crystal; method; remark; predicted Tauc optical gap [eV]
amorphous Al28Te35S37 (at.%); ML-r2SCAN with HSE06's shift; "a learned potential made the glass; this method failed a lab check"; 1.07
amorphous Hf77Si12Zr8Ta3 oxide; ML-r2SCAN with HSE06's shift; "a learned potential made the glass; this method failed a lab check"; 5.36
amorphous Ge44Sb17Te39 (at.%); ML-r2SCAN with HSE06's shift; "a learned potential made the glass; this method failed a lab check"; 0.34
amorphous Si0.46Al0.29Zn0.25O1.31N0.2; ML-r2SCAN with HSE06's shift; "a learned potential made the glass; this method failed a lab check"; 4.62
amorphous In24Si34Se42 (at.%); ML-r2SCAN with HSE06's shift; "a learned potential made the glass; this method failed a lab check"; 1.03
amorphous SiO2–ZrO2–Al2O3 (79.4 mol% SiO2, 14.8 mol% ZrO2, 5.8 mol% Al2O3); ML-r2SCAN with HSE06's shift; "a learned potential made the glass; this method failed a lab check"; 5.97
amorphous SiO2–Ta2O5–Bi2O3 (93 mol% SiO2, 4.8 mol% Ta2O5, 2.1 mol% Bi2O3); ML-r2SCAN with HSE06's shift; "a learned potential made the glass; this method failed a lab check"; 5.68
amorphous SiO2–Ta2O5–B2O3 (75 mol% SiO2, 19.4 mol% Ta2O5, 5.6 mol% B2O3); ML-r2SCAN with HSE06's shift; "a learned potential made the glass; this method failed a lab check"; 5.30
amorphous Ge14S86 (at.%); ML-r2SCAN with HSE06's shift; "a learned potential made the glass; this method failed a lab check"; 2.45
amorphous Ca0.38Si0.31B0.31O0.36N0.74; ML-r2SCAN with HSE06's shift; "a learned potential made the glass; this method failed a lab check"; 4.40
amorphous Si54P46 oxide; ML-r2SCAN with HSE06's shift; "a learned potential made the glass; this method failed a lab check"; 7.66
amorphous Nb71W16Ge13 oxide; ML-r2SCAN with HSE06's shift; "a learned potential made the glass; this method failed a lab check"; 4.11
amorphous Al2O3–GeO2 (55 mol% Al2O3, 45 mol% GeO2); ML-r2SCAN with HSE06's shift; "a learned potential made the glass; this method failed a lab check"; 4.69
amorphous Si0.51Zr0.49O1.41N0.4; ML-r2SCAN with HSE06's shift; "a learned potential made the glass; this method failed a lab check"; 4.09
amorphous Ta2O5–HfO2–ZrO2 (30.7 mol% Ta2O5, 49.7 mol% HfO2, 19.6 mol% ZrO2); ML-r2SCAN with HSE06's shift; "a learned potential made the glass; this method failed a lab check"; 4.82
amorphous S69W26B5 oxide; ML-r2SCAN with HSE06's shift; "a learned potential made the glass; this method failed a lab check"; 4.16
amorphous Ti53Si32Sr15 oxide; ML-r2SCAN with HSE06's shift; "a learned potential made the glass; this method failed a lab check"; 4.37
amorphous Zr74Pt26 oxide; ML-r2SCAN with HSE06's shift; "a learned potential made the glass; this method failed a lab check"; 4.21
amorphous La0.91Y0.09O0.78N0.48; ML-r2SCAN with HSE06's shift; "a learned potential made the glass; this method failed a lab check"; 2.75
amorphous Ta9In4Te87 (at.%); ML-r2SCAN with HSE06's shift; "a learned potential made the glass; this method failed a lab check"; 0.66
amorphous Ge22As3Te22S53 (at.%); ML-r2SCAN with HSE06's shift; "a learned potential made the glass; this method failed a lab check"; 1.41
amorphous Ti55Hf32Nb13 oxide; ML-r2SCAN with HSE06's shift; "a learned potential made the glass; this method failed a lab check"; 4.13
amorphous SnO2–P2O5–Al2O3 (83.7 mol% SnO2, 14 mol% P2O5, 2.3 mol% Al2O3); ML-r2SCAN with HSE06's shift; "a learned potential made the glass; this method failed a lab check"; 2.97
amorphous Li53Al34Si13 oxide; ML-r2SCAN with HSE06's shift; "a learned potential made the glass; this method failed a lab check"; 5.65
amorphous ZrO2–TeO2–BaO–SiO2 (58 mol% ZrO2, 18 mol% TeO2, 14 mol% BaO, 10 mol% SiO2); ML-r2SCAN with HSE06's shift; "a learned potential made the glass; this method failed a lab check"; 4.36
amorphous HfO2–Ta2O5–Al2O3 (86.4 mol% HfO2, 10.8 mol% Ta2O5, 2.8 mol% Al2O3); ML-r2SCAN with HSE06's shift; "a learned potential made the glass; this method failed a lab check"; 5.02
amorphous SiO2-TiO2 (molar ratio 56:44); ML-r2SCAN with HSE06's shift; "a learned potential made the glass; this method failed a lab check"; 4.60
amorphous La0.95Y0.05O0.67N0.55; ML-r2SCAN with HSE06's shift; "a learned potential made the glass; this method failed a lab check"; 2.67
amorphous Si0.48Sr0.28Bi0.24O0.64N0.64; ML-r2SCAN with HSE06's shift; "a learned potential made the glass; this method failed a lab check"; 3.23
amorphous Al0.47La0.28Zr0.19Hf0.06O1.46N0.11; ML-r2SCAN with HSE06's shift; "a learned potential made the glass; this method failed a lab check"; 4.68
amorphous Ga32Sb4Se64 (at.%); ML-r2SCAN with HSE06's shift; "a learned potential made the glass; this method failed a lab check"; 1.43
amorphous Si0.65Sc0.18B0.17O1.56N0.17; ML-r2SCAN with HSE06's shift; "a learned potential made the glass; this method failed a lab check"; 5.64